Neural-network predictions for materials that may not exist:

With ML-r2SCAN+rVV10, we obtain for the neutral bromine vacancy in Ti₆KBr₈ (space group R3̄) (bromine chemical potential at its upper limit) a defect formation energy of 3.57 eV.